Crystal	Space group	Case	Theory	Result
Pb2Cu2CoF12	P-1	(1-10) surface	ML-r2SCAN+U	direction-averaged surface stress (tensile positive) 0.64 N/m
LiSn	I41/a	-	ML-r2SCAN	shear-wave speed cs 2.09 km/s